| formula | space group | functional | remark | result |
|---|---|---|---|---|
| NbTiBaKO6 | R3m | ML-r2SCAN | - | valence-band Fröhlich constant 3.5 |
| Ir(001) on NbN(110) (rock salt structure) | - | ML-r2SCAN+rVV10 | this method failed a lab check | wetting angle θ 71 degrees |